# Properties predicted by machine learning for materials that may not exist (not simulated directly)

crystal & space group & system & theory & remark & transition level above valence band (+1/0) [eV] \\
\hline
orthorhombic Zn2VN3 & Cmc21 & N self-interstitial & ML-hybrid DFT (HSE06) & further charges may be stable & 1.4 \\
monoclinic Cu2BeSiTeSe3 & Cm & Al incorporated on the Be sublattice & ML-hybrid DFT (HSE06) & further charges may be stable & 1.4 \\
rhombohedral B7AsP6 & R3 & P-on-As antisite defect & ML-hybrid DFT (HSE06) & further charges may be stable & 0.0 \\
rhombohedral Mg6CdHf(BO3)6 & R-3 & Mo incorporated on the B sublattice & ML-hybrid DFT (HSE06) & further charges may be stable & 3.7 \\
orthorhombic BaZn4Se5 & Ima2 & Se-on-Ba antisite defect & ML-r2SCAN with HSE06 band edges & further charges may be stable & 0.3 \\
Ag2W2O7 & P-1 & Cl on O's site & ML-r2SCAN with HSE06 band edges & further charges may be stable & 2.1 \\
tetragonal MgCdZn2Te4 & I-4 & As incorporated on the Cd sublattice & ML-DD-RSH-CAM & further charges may be stable & 1.5 \\
SrGaTaO5 & C2/c & Ti on Ta's site & ML-r2SCAN with HSE06 band edges & further charges may be stable & 1.0 \\
tetragonal Al2HfS5 & I41/amd & Hf-on-S antisite defect & ML-r2SCAN with HSE06 band edges & further charges may be stable & 1.9 \\
hexagonal RbZnF3 & P63/mmc & F self-interstitial & ML-r2SCAN with HSE06 band edges & further charges may be stable & 0.8 \\
tetragonal Gd2Ni2O5 & P4/m & Zn in an interstitial position & ML-hybrid DFT (HSE06) & further charges may be stable & 2.5 \\
triclinic Na2ScIO6 & P1 & O-site vacancy & ML-DD-RSH-CAM & further charges may be stable & 3.3 \\
rhombohedral MgHf(BO3)2 & R-3c & O self-interstitial & ML-hybrid DFT (HSE06) & further charges may be stable & 0.8 \\
monoclinic La14Mo5O36 & C2 & H in an interstitial position & ML-r2SCAN with HSE06 band edges & further charges may be stable & 2.9 \\
tetragonal FrHF2 & I4/mcm & Sr incorporated on the Fr sublattice & ML-r2SCAN with HSE06 band edges & further charges may be stable & 7.5 \\
SrY2O4 & Fd-3m & interstitial O & ML-r2SCAN with HSE06 band edges & further charges may be stable & 0.7 \\
Ag3TaS4 & P-43m & W on Ta's site & ML-r2SCAN+rVV10 with HSE06 band edges & further charges may be stable & 1.2 \\
cubic GaAs & F-43m & Ga self-interstitial & ML-r2SCAN with HSE06 band edges & further charges may be stable & 1.4 \\
Ba(OH)I & Pnma & I vacancy & ML-DD-RSH-CAM & further charges may be stable & 5.0 \\
orthorhombic Li2CuO2 & Immm & H in an interstitial position & ML-DD-RSH-CAM & further charges may be stable & 3.0 \\
Al2SiO5 & P-1 & P on Si's site & ML-hybrid DFT (HSE06) & further charges may be stable & 6.3 \\
CuAlGeS4 & I-4 & F on S's site & ML-hybrid DFT (HSE06) & further charges may be stable & 1.2 \\
Sr3P4 & Fdd2 & Te on P's site & ML-r2SCAN+rVV10 with HSE06 band edges & further charges may be stable & 0.7 \\
trigonal Ba2Mg3Sn5N10 & P3m1 & Al incorporated on the Sn sublattice & ML-r2SCAN with HSE06 band edges & further charges may be stable & 0.3 \\